compound, symmetry, system, method, remark, result
Ca₇La₂Pa₂Al₉S₂₄, Cm, -, ML-r²SCAN+rVV10, -, "isotopically pure average lattice thermal conductivity at 300 K (r2SCAN, BTE) 1.61 W m-1 K-1"
SrHf0.75Sn0.25O3/CaZrO3 on BaZr0.75Sn0.25O3(001), -, -, an ML model of a dielectric-dependent hybrid + spin-orbit coupling, this method failed a lab check, valence-band offset (SrHf₀.₇₅Sn₀.₂₅O₃ minus CaZrO₃) -0.11 eV
HfRu/Ge (100) interface, -, -, ML-r²SCAN with HSE06 band edges, this method failed a lab check, n-type Schottky barrier 0.47 eV
GeS (001) [Pnma]/RbSmS₂ (0001) [R3̄m] interface, -, -, ML-r²SCAN+rVV10, this method failed a lab check, interface separation energy 0.21 J m⁻²
Ag₆B₃Pt₂S₆F₁₁, Cmcm, -, ML-HSE06, -, estimated band gap Eg 2.06 eV
Na₃VS₄, C2/c, "single Na ↔ V site swap, charge: 0", ML-r2SCAN, -, formation energy of a close antisite pair 2.70 eV
Tl (0001) bonded to ZnF₂ (110), -, -, ML-r²SCAN+rVV10 with HSE06 band edges, -, n-type Schottky barrier 0.62 eV
HfTl on a-ZrO₂, -, -, ML-r2SCAN, a learned potential made the glass; this method failed a lab check, "Φm,eff 3.71 eV"
Ag₂In₂TiSe₆, Cc, -, ML-r²SCAN and r²SCAN+rVV10, -, ε(0) 12.9
In₀.₃₇₅Ga₀.₆₂₅P₀.₁₂₅Sb₀.₈₇₅/GaAs heterojunction on GaAs(001), -, -, ML-HSE06 + spin-orbit coupling, this method failed a lab check, conduction-band offset (GaAs minus In₀.₃₇₅Ga₀.₆₂₅P₀.₁₂₅Sb₀.₈₇₅) 0.04 eV
monolayer InSe/RhTe₂, -, -, ML-r²SCAN+rVV10 with HSE06 band edges, this method failed a lab check, n-type Schottky barrier 0.86 eV
Sr₂ZrNbO₆(100) surface, Fm3̄m, -, ML-r2SCAN, -, surface formation energy 1.23 J m⁻²
GdSi₂/In₂AsP (110) interface, -, -, ML-r2SCAN, -, interface energy per unit area -0.37 J m⁻²
a-Ga–B (77 at.% Ga and 23 at.% B), -, -, ML-r2SCAN, a learned potential made the glass; the modulus is about 15% above a fully relaxed glass's, Young's modulus (Y) 82 GPa
"melt-quenched amorphous Si-Ta-O-N (cation ratio Si:Ta = 75:25, N/(N+O) = 0.32)", -, -, ML-r2SCAN, a learned potential made the glass, ΔEf -2.21 eV atom⁻¹
P3221 SiO2(10-10) on Ama2 Sr2SnS4(100), -, -, ML-r²SCAN+rVV10 with HSE06 band edges, -, valence-band offset (SiO₂ minus Sr₂SnS₄) -2.20 eV